At the ML-r2SCAN+rVV10 level, amorphous Si-S (48 at.% S, balance Si) (remark: a learned potential made the glass) shows a density (d) of 2.07 g/cm^3. According to ML-r2SCAN+rVV10, monoclinic C3H2LiN3O3 [No. 14] has a hole eff. mass of 10.1 m_e. According to ML-r²SCAN, amorphous Si30Sr7.5O52.5N10 (remark: a learned potential made the glass) has a formation energy per atom of -2.66 eV atom⁻¹. At the ML-r²SCAN level, trigonal SrZr7Fe5Pd2W [No. 164] shows a bare plasma frequency ωpl of 2.61 eV. According to ML-r2SCAN with HSE06 band edges, F(S) in orthorhombic gallium(III) sulfide [No. 44] (remark: further charges may be stable) has a donor level (0/+1) above Ev of 1.54 eV. At the ML-r2SCAN+rVV10 level, the orthorhombic AlTaBr8 (111) surface [No. 63] shows a surface formation energy of 0.11 J m⁻². According to ML-r2SCAN+rVV10, Na(110)/Ti3B4(001), coincidence cell 2 (remark: this method failed a lab check) has a work of interfacial separation of 0.94 J m⁻². At the ML-GGA-PBEsol level, the cubic MgTi8InFeNi7 (211) surface [No. 216] shows a surface formation energy of 2.15 J m⁻². According to ML-r2SCAN with HSE06 band edges, ScH2 on top of AlP(001) (remark: this method failed a lab check) has an n-type SBH of 0.36 eV. According to ML-r2SCAN+rVV10, ML PbI2/Ag(100) has an unrelaxed work of separation W_sep of 0.40 J m⁻². According to ML-r2SCAN+rVV10, amorphous Zn-Se-P (31 at.% Se and 26 at.% P, balance Zn) (remark: a learned potential made the glass) has a modulus of elasticity of 50.8 GPa. According to ML-r2SCAN+rVV10, the (001) surface of Mg3Ta2V6Ga2O26 [P42/mnm] has an ionization potential of 7.42 eV. According to ML-r2SCAN+rVV10, Cs5LiBi2 [P63/mmc] has a ΔEf of -0.54 eV atom⁻¹. According to ML-r2SCAN+rVV10, RbNdSe2(10-14)/cubic GaN(110) (remark: this method failed a lab check) has a work of interfacial separation of 0.84 J m⁻². According to ML-r²SCAN, monoclinic Nb4Fe2SiGe6 [No. 12] has a predicted energy gap of 0.00 eV. At the ML-r²SCAN level, the monoclinic Ca3In2(AsSe4)4 (111) surface [No. 14] shows a surface formation energy of 0.26 J m⁻².